Estimates, from a fitted model

Columns: ML-estimated electrical resistivity [μΩ cm]; ML-estimated formation enthalpy [eV atom⁻¹]; ML-estimated rigidity [GPa]
Co2CuSe2 (I4/mmm) is 136, -0.25, 31.6
NaLa$_{5}$ is 92, 0.00, 11.5
Zr$_{0.6}$Hf$_{0.4}$C$_{0.82}$ is 36.1, -1.1, 143
PrB$_{2}$PPt$_{2}$ is 118, -0.8, 76
LaRu$_{6}$Ge$_{6}$ is 142, -0.46, 92
LaAg$_{6}$ is 32.1, -0.15, 24.1
hexagonal W$_{0.62}$Ru$_{0.38}$ (P6/mmm, no. 191) is 48.2, 0.05, 123
CaCr2As2 is 51, -0.60, 30.5
RuRhO$_{2}$ is 18.7, -0.8, 69
WAl0.81Ga0.19Ge is 117, -0.16, 95
CeCuPt$_{3}$ is 44.6, -0.76, 61
EuClGa is 140, -1.7, 23.0
MnCo$_{2}$Sb is 24.7, -0.16, 71
BRh$_{3}$C is 53, -0.16, 83
GdNi$_{0.18}$Cu$_{0.54}$Bi$_{1.91}$ is 84, -0.58, 26.6
HfNi$_{12}$ is 20.4, -0.19, 83
Ce$_{3}$Zr$_{2}$Bi$_{5}$ is 140, -0.9, 31.1
Au$_{0.08}$Ag$_{0.92}$ is 2.43, -0.01, 32.9
SiGdPt is 94, -1.2, 57
K$_{2}$Ru$_{2}$Ge$_{3}$ is 97, -0.28, 19.3
PRb$_{9}$S is 38.0, -0.37, 1.88
SrIn$_{3}$ is 36.3, -0.40, 21.3
HoAlSb is 47.6, -0.8, 39.4
Re$_{0.19}$Ru$_{0.81}$ is 11.7, -0.04, 202